compound	theory	remark	electron barrier from the first layer into the second [eV]
PbHf₀.₂₅Ti₀.₇₅O₃/NaTa₀.₇₅Nb₀.₂₅O₃ interface, (001) orientation, at the in-plane lattice constant of La₀.₅Bi₀.₅Al₀.₇₅Sc₀.₂₅O₃	an ML model of a dielectric-dependent hybrid with spin–orbit coupling	this method failed a lab check	0.32
PbTiO₃/SrHf₀.₅Ge₀.₅O₃ interface, (001) orientation, at the in-plane lattice constant of SrTiO₃	an ML model of a dielectric-dependent hybrid with spin–orbit coupling	this method failed a lab check	3.09
KNbO3/LaAl0.25Sc0.75O3 on LaAlO3(001)	an ML model of a dielectric-dependent hybrid with spin–orbit coupling	this method failed a lab check	3.39
Ba₀.₅Pb₀.₅TiO₃/KTaO₃ interface, (001) orientation, at the in-plane lattice constant of GdScO₃	an ML model of a dielectric-dependent hybrid with spin–orbit coupling	this method failed a lab check	0.23
β-Al₀.₅In₀.₂₅Ga₁.₂₅O₃/β-Al₁.₅In₀.₅O₃ interface, (2̄01) orientation, at the in-plane lattice constant of β-Al₀.₅Ga₁.₅O₃	an ML model of a dielectric-dependent hybrid with spin–orbit coupling	this method failed a lab check	0.71
BiScO₃/NaTaO₃ interface, (001) orientation, at the in-plane lattice constant of KTaO₃	an ML model of a dielectric-dependent hybrid with spin–orbit coupling	this method failed a lab check	-0.27
Ba₀.₅Ca₀.₅Sn₀.₇₅Ti₀.₂₅O₃/La₀.₅Y₀.₅ScO₃ interface, (001) orientation, at the in-plane lattice constant of Ba₀.₅Ca₀.₅Sn₀.₇₅Ti₀.₂₅O₃	an ML model of a dielectric-dependent hybrid with spin–orbit coupling	this method failed a lab check	1.88
CaSnO₃/LaGaO₃ interface, (001) orientation, at the in-plane lattice constant of NdScO₃	an ML model of a dielectric-dependent hybrid with spin–orbit coupling	this method failed a lab check	1.46
La₀.₅Y₀.₅InO₃/KNbO₃ interface, (001) orientation, at the in-plane lattice constant of AgTaO₃	an ML model of a dielectric-dependent hybrid with spin–orbit coupling	this method failed a lab check	-2.11
AgNbO3/Y0.5Bi0.5Al0.25Sc0.75O3 on GdScO3(001)	an ML model of a dielectric-dependent hybrid with spin–orbit coupling	this method failed a lab check	2.01
La₀.₅Bi₀.₅Al₀.₅Sc₀.₅O₃/SrZrO₃ interface, (001) orientation, at the in-plane lattice constant of KTaO₃	an ML model of a dielectric-dependent hybrid with spin–orbit coupling	this method failed a lab check	0.93
KTa0.5Nb0.5O3/PbSnO3 on PrScO3(001)	an ML model of a dielectric-dependent hybrid with spin–orbit coupling	this method failed a lab check	0.32
Ba₀.₅Sr₀.₅Zr₀.₂₅Ti₀.₇₅O₃/NaNbO₃ interface, (001) orientation, at the in-plane lattice constant of SrTiO₃	an ML model of a dielectric-dependent hybrid with spin–orbit coupling	this method failed a lab check	-0.31
Y₀.₅Bi₀.₅GaO₃/CaSn₀.₅Ge₀.₅O₃ interface, (001) orientation, at the in-plane lattice constant of PrScO₃	an ML model of a dielectric-dependent hybrid with spin–orbit coupling	this method failed a lab check	-1.36
β-In₀.₂₅Ga₁.₇₅O₃/β-Al₁.₅In₀.₅O₃ interface, (010) orientation, at the in-plane lattice constant of β-Al₀.₅Ga₁.₅O₃	an ML model of a dielectric-dependent hybrid with spin–orbit coupling	this method failed a lab check	1.05
SrZr₀.₅Hf₀.₅O₃/LaGa₀.₅In₀.₅O₃ interface, (001) orientation, at the in-plane lattice constant of K₀.₅Na₀.₅Ta₀.₅Nb₀.₅O₃	an ML model of a dielectric-dependent hybrid with spin–orbit coupling	this method failed a lab check	-0.25
PbHf₀.₂₅Ti₀.₇₅O₃/BiAlO₃ interface, (001) orientation, at the in-plane lattice constant of LaScO₃	an ML model of a dielectric-dependent hybrid with spin–orbit coupling	this method failed a lab check	-0.14
La₀.₅Bi₀.₅Sc₀.₅In₀.₅O₃/AgTaO₃ interface, (001) orientation, at the in-plane lattice constant of Ba₀.₅Pb₀.₅TiO₃	an ML model of a dielectric-dependent hybrid with spin–orbit coupling	this method failed a lab check	-0.91
SrHfO₃/CaZrO₃ interface, (001) orientation, at the in-plane lattice constant of Ba₀.₅Pb₀.₅ZrO₃	an ML model of a dielectric-dependent hybrid with spin–orbit coupling	this method failed a lab check	-0.41
β-Al₀.₂₅In₀.₂₅Ga₁.₅O₃/β-Al₀.₅In₀.₅GaO₃ interface, (001) orientation, at the in-plane lattice constant of β-Al₁.₂₅In₀.₂₅Ga₀.₅O₃	an ML model of a dielectric-dependent hybrid with spin–orbit coupling	this method failed a lab check	-0.07
NaSbO₃/AgTa₀.₂₅Nb₀.₇₅O₃ interface, (001) orientation, at the in-plane lattice constant of SrHfO₃	an ML model of a dielectric-dependent hybrid with spin–orbit coupling	this method failed a lab check	0.91
β-Al₁.₂₅In₀.₂₅Ga₀.₅O₃/β-Al₀.₂₅Ga₁.₇₅O₃ interface, (010) orientation, at the in-plane lattice constant of β-Al₂O₃	an ML model of a dielectric-dependent hybrid with spin–orbit coupling	this method failed a lab check	-0.48
Ba₀.₅Ca₀.₅Zr₀.₇₅Sn₀.₂₅O₃/LaScO₃ interface, (001) orientation, at the in-plane lattice constant of SrTiO₃	an ML model of a dielectric-dependent hybrid with spin–orbit coupling	this method failed a lab check	0.79
β-Al₁.₂₅Ga₀.₇₅O₃/β-Al₁.₂₅In₀.₅Ga₀.₂₅O₃ interface, (010) orientation, at the in-plane lattice constant of β-Al₀.₂₅Ga₁.₇₅O₃	an ML model of a dielectric-dependent hybrid with spin–orbit coupling	this method failed a lab check	-0.96
β-Al₀.₇₅In₀.₅Ga₀.₇₅O₃/β-In₀.₂₅Ga₁.₇₅O₃ interface, (001) orientation, at the in-plane lattice constant of β-In₀.₂₅Ga₁.₇₅O₃	an ML model of a dielectric-dependent hybrid with spin–orbit coupling	this method failed a lab check	-0.24
Sr₀.₅Pb₀.₅Hf₀.₅Ti₀.₅O₃/LaScO₃ interface, (001) orientation, at the in-plane lattice constant of BiLuO₃	an ML model of a dielectric-dependent hybrid with spin–orbit coupling	this method failed a lab check	1.84
β-Al₁.₅In₀.₅O₃/β-In₀.₂₅Ga₁.₇₅O₃ interface, (2̄01) orientation, at the in-plane lattice constant of β-ScGaO₃	an ML model of a dielectric-dependent hybrid with spin–orbit coupling	this method failed a lab check	-1.05
β-Al1.25Ga0.75O3/β-Al0.5In0.5GaO3 on β-Al1.5Ga0.5O3(010)	an ML model of a dielectric-dependent hybrid with spin–orbit coupling	this method failed a lab check	-1.62
BiGaO₃/SrHfO₃ interface, (001) orientation, at the in-plane lattice constant of SrZr₀.₅Ti₀.₅O₃	an ML model of a dielectric-dependent hybrid with spin–orbit coupling	this method failed a lab check	2.12
β-Al0.5In0.5GaO3/β-Al1.5Ga0.5O3 on β-Ga2O3(−201)	an ML model of a dielectric-dependent hybrid with spin–orbit coupling	this method failed a lab check	1.11
Ca0.5Pb0.5GeO3/AgTaO3 on SrTiO3(001)	an ML model of a dielectric-dependent hybrid with spin–orbit coupling	this method failed a lab check	1.26
β-In0.5Ga1.5O3/β-Al1.25In0.25Ga0.5O3 on β-Al1.25In0.5Ga0.25O3(001)	an ML model of a dielectric-dependent hybrid with spin–orbit coupling	this method failed a lab check	0.96